A fitted model's guesses (not simulated directly):

compound	symmetry	functional	result
Ti3Se	I-4	ML-DFT (r2SCAN)	predicted energy gap 0.0 eV
Ca2AlO3Cl	P21/m	ML-r2SCAN+U	CBM effective mass 0.5 m0
Rb3Am2Sn3Te12	C2	ML-r2SCAN+rVV10	Drude plasma energy ħΩ_p 0.8 eV
Mn2In3Ni10Te5	Pbcm	ML-DFT (r2SCAN)	shear modulus μ 34 GPa